Estimates, from a fitted model

For each compound: ML-estimated static dielectric constant ε(0); ML-estimated linear thermal expansivity [10⁻⁶/K]; ML-estimated volume per atom V₀ [Å³]; ML-estimated thermal conductivity λ [W/(m K)]
ScInO3: 14, 7.6, 12.48, 13.5
NaW2AuO8: 12, 14.5, 12.93, 2.27
Zr3Fe2O9: 25, 7.4, 11.56, 4.74
La6CoSO13: 16, 10.3, 14.95, 1.77
RbCl0.7Br0.3: 4.8, 38.0, 37.2, 2.00
Zn0.2Ca0.8O: 13, 13.5, 13.04, 4.81
CsNdNb2Se7: 27, 17.6, 28.2, 0.493
HoZnO3: 16, 9.5, 12.32, 4.64
GdMgO3: 18, 10.9, 11.63, 5.4
SrZrNb2O8: 32, 8.0, 12.79, 1.88
Ca0.58Sr0.42MnO3: 37, 13.5, 10.76, 2.50
KSmP2H4CO7: 7.0, 22.0, 12.06, 1.33
Na0.97Ag1.03MoO4: 8, 19.8, 14.05, 1.18
Sr3Ca2P2SO13: 10, 13.6, 13.47, 1.38
CsGaP4O12: 5.5, 15.6, 14.75, 1.97
Ti2N2O: 43, 7.2, 11.14, 7.7
PbTi0.76Hf0.24O3: 160, 6.5, 13.17, 1.59
Sr3ErB3O9: 10, 11.2, 12.79, 1.66
Zn0.4Be0.6O: 8, 6.9, 8.67, 17.5
V0.99S0.01O2: 30, 11.0, 10.18, 3.12
I0.8Cl0.2: 4.9, 55.4, 40.9, 0.62
Li2Tm2CoP2O10: 10, 10.6, 10.80, 2.62
Li6Fe4O9: 20, 15.4, 8.92, 7.2
Ba3O4: 20, 16.0, 19.54, 1.31
K3YGe2O7 [P63/mmc]: 9, 11.6, 16.31, 2.13
TaTiGaO6: 36, 6.4, 10.78, 3.92
Al2PdO4: 9, 6.0, 10.03, 10.7
Na2Dy3Nb5O18: 31, 10.0, 12.55, 1.13
Pb0.6Sn0.4Se: 290, 20.2, 28.1, 1.28
KAsH3NO3: 5.7, 26.8, 12.53, 1.03
Te6I2S11: 19, 25.7, 28.4, 1.11
P4I2O15: 8, 21.3, 13.75, 2.35